Rough figures, taken from calculations and perturbed at random.

Estimated grain boundary segregation energy per defect for a Σ5(210) grain boundary in Mo with O for its tight atom (approximate r2SCAN (Ansatz, on a learned potential's structure, grain ang: 15, mesh ang: 45, relaxed ang: 10)): about -3.5 eV.
Going by approximate DFT (r2SCAN), the grain boundary segregation energy per defect for a Σ3(111) grain boundary in Rh with H in hole 1 should be about -0.24 eV.
For reference, the approximate r2SCAN (Ansatz, on a learned potential's structure, grain ang: 15, mesh ang: 45, relaxed ang: 10) grain boundary segregation energy per defect for a Σ5(210) grain boundary in Mo with O for its tight atom is -2.98 eV.
Within approximate LDA (VASP, on a learned potential's structure), the grain boundary segregation energy per defect for a (10-12) GB in ruthenium decorated with S in void 2 and missing its loosely packed Ru atom, in a supercell 2 times the size of the base cell comes to about -1.50 eV.
The table lists the approximate r2SCAN (VASP, on a learned potential's structure, cutoff ev: 450, mesh ang: 32) grain boundary segregation energy per defect for the O-decorated Σ11(113) boundary in Ir (interstitial position 1) as -1.54 eV.
The approximate r2SCAN (Ansatz, on a learned potential's structure, mesh ang: 32) data give the grain boundary segregation energy per defect for a Σ9(221) grain boundary in Rh with C at interstitial site 1 as 0.0 eV.
With the approximate r2SCAN (Ansatz, on a learned potential's structure, coarse mesh) functional, the grain boundary segregation energy per defect for a Σ19(116) boundary in tungsten with boron occupying interstitial position 2 works out to about -3.89 eV.
For reference, the approximate DFT (r2SCAN) grain boundary segregation energy per defect for a Σ13(510) grain boundary in Mo with C in hole 1 and O for its roomy atom is -1.66 eV.
Turning to a (10-11) grain boundary in Ru with C in hole 1 and S for its roomy atom, the approximate r2SCAN (Ansatz, relaxing) grain boundary segregation energy per defect amounts to -0.7 eV.
